Q: What does ML-DFT (r2SCAN) give for a ZrNi/GaP(001) Schottky contact?
A: The interface energy is -0.49 J/m^2.

Task: estimate the ML-DFT (r2SCAN) result for a Ho/InP(110) Schottky contact.
Answer: interface energy -3.78 J/m^2